These calculated values have been blurred a little, so none is exact

approximate HSE06 predicts that the first-neighbour pair formed by the S_C substitutional defect and one C atom in place of a host Si atom in 4H-SiC (remark: C_Si–S_C can rearrange into a lower defect) has a binding energy with pair and constituents neutral of 2.45 eV.